Machine-learning estimates, not calculations

Crystal	Theory	Remark	Work of separation [J/m²]
film of Pt3Sn (111) on HfO2 (101) (tetragonal zirconia type)	estimated r2SCAN+rVV10	this method failed a lab check: a work of adhesion's change between two substrates	0.94
film of Li (110) on NdSe2 (100)	estimated r2SCAN+rVV10	this method failed a lab check: work of separation	1.34
film of Ca3WO6 (010) on CoAl2O4 (110)	estimated r2SCAN+rVV10	-	2.8
film of Ta (110) on antifluorite-structured Na2O (111)	estimated r2SCAN+rVV10	this method failed a lab check: a work of adhesion's change between two substrates	0.47
film of TaN (11-20) [P-6m2] on Ra (100)	estimated r2SCAN+rVV10	-	1.64
film of TaS2 (0001) on GaAs (100)	estimated r2SCAN+rVV10	this method failed a lab check: work of separation	0.56
film of LaSe (100) on SrCl2 (111)	estimated r2SCAN+rVV10	this method failed a lab check: work of separation	0.48
film of Pt2Si (101) on Ti3AlC2 (0001)	estimated r2SCAN+rVV10	-	4.39
film of NbAs (103) on Ni2Ge (100)	estimated r2SCAN+rVV10	-	2.24
film of PdS2 (001) on BiInO3 (100)	estimated r2SCAN+rVV10	-	0.4
film of Ni3Ge (110) on ScAl3 (110)	estimated r2SCAN+rVV10	-	4.33
P4/mbm Nb3Si2(110) on Fm-3m Pt(110)	estimated r2SCAN+rVV10	-	6.14